Surrogate-model predictions

| Compound | Theory | Remark | Work of separation (WoS) [J m-2] |
|---|---|---|---|
| Ni3Sn4(001)/SrS(100) interface | estimated r2SCAN+rVV10 | this method failed a lab check: work of separation | 0.68 |